Surrogate-model predictions for materials that may not exist (not first-principles results)

Crystal, Space group, System, Theory, Remark, Result
SiO2-Al2O3-ZrO2 glass (molar ratio 62.5:13.6:23.9), -, -, ML-r2SCAN+rVV10, a learned potential made the glass, average bond length 1.786 Å
FeCoPdZn, "F-43m, no. 216", -, ML-DFT (r2SCAN), -, interband part of Im ε(ω) at a photon energy of 5 eV 5.94
Ni2InSe3, "P-3m1, no. 164", -, ML-DFT (r2SCAN), -, interband part of Im ε(ω) at a photon energy of 0.5 eV 49
ZnBeSeS, "R3m, no. 160", point defect Hg_S, ML-r2SCAN+rVV10 with HSE06 band edges, further charges may be stable, trap depth Ec − Et (+1/0) 2.25 eV
Ca2Ir2Pt, "C2/c, no. 15", -, ML-DFT (r2SCAN), -, E_coh per atom 5.49 eV per atom
SrCdSeS, "P21, no. 4", -, ML-r2SCAN+rVV10, -, transverse speed of sound 2.00 km/s
Sn(NH3)2F4, "P21/c, no. 14", 300 K, ML-DFT (r2SCAN), -, percentage of the inverse lifetime of heat-carrying phonons due to four-phonon collisions 22.2
NaMn3Cl8, "C2/m, no. 12", -, ML-r2SCAN+U+rVV10, -, Fermi-surface rms average of vF 1.17 ×10⁵ m/s
Ba2ScTaS6, "R-3m, no. 166", -, ML-r2SCAN shifted to the HSE06 gap, -, long-wavelength index of refraction 3.00
elemental silicon (Si), "Cmcm, no. 63", point defect P_Si, ML-hybrid DFT (HSE06), further charges may be stable, trap depth Ec − Et (+1/0) 0.02 eV
B2Pt3Au6Cl24F6, "P21/c, no. 14", -, ML-r2SCAN shifted to the HSE06 gap, -, direct absorption onset at α = 10 μm⁻¹ 2.50 eV
La2WMoO8, "I-4, no. 82", -, ML-r2SCAN shifted to the HSE06 gap, -, no(589 nm) 2.29